These calculated values have been blurred a little, so none is exact

Calculations on a complex of a Zr dopant on a Hf site and an O vacancy in polar orthorhombic HfO2 (space group #29) with approximate DFT-HSE06 yield a pairing energy (positive if bound) for EF at the CBM of -0.11 eV.